These calculated values have been blurred a little, so none is exact

| crystal | space group | case | theory | remark | result |
|---|---|---|---|---|---|
| SiGe, ordered as zinc blende (the real alloy is random) | - | phosphorus atom occupying a germanium site next to phosphorus replacing a germanium atom | approximate HSE06 | P_Ge–P_Ge(0) can rearrange into a lower defect; P_Ge–P_Ge can rearrange into a lower defect | ε(+1/0) measured down from the conduction band edge -0.3 eV |
| α-GaN | - | Cd in place of one Ga atom paired with a vacancy on the Ga site | approximate HSE06 | Cd_Ga–v_Ga(+2) can rearrange into a lower defect; the host may rearrange around Cd_Ga–v_Ga(+2); Cd_Ga–v_Ga(+1) can rearrange into a lower defect; the host may rearrange around Cd_Ga–v_Ga(+1); Cd_Ga–v_Ga can rearrange into a lower defect | transition level below conduction band (+2/+1) 2.74 eV |
| monoclinic ZrO2 | - | F interstitial and Ca occupying one Zr site side by side | approximate HSE06 | Ca_Zr–F_i(-1) can rearrange into a lower defect; the host may rearrange around Ca_Zr–F_i(-1); Ca_Zr–F_i can rearrange into a lower defect | -1/-3 transition level relative to the CBM (downward) 3.48 eV |
| monoclinic Ga2O3 | - | nearest-neighbor pair of a Li atom at an interstitial site and C at an O site | approximate HSE06 | the host may rearrange around C_O–Li_i(+3); the host may rearrange around C_O–Li_i(+4) | transition level below conduction band (+4/+3) 2.79 eV |
| w-AlN | - | Ga on Al's site next to interstitial N | approximate HSE06 | - | ε(-1/-3) measured down from the conduction band edge 0.34 eV |
| diamond cubic Si | - | single Zn atom replacing Si next to substitutional Ge on the Si site | approximate HSE06 | - | energy of the +1/0 transition below the conduction band bottom 0.99 eV |
| sinoite (Si2N2O) | - | O on N's site next to a vacancy of N | approximate HSE06 | O_N–v_N(-4) may not be converged; at or just beyond a band edge in HSE06 | -2/-4 transition level relative to the CBM (downward) -0.56 eV |
| zinc-blende AlAs | F-43m | O on As's site next to Si on Al's site | approximate HSE06 | - | charge transition level (+2/+1) below the conduction band minimum 1.7 eV |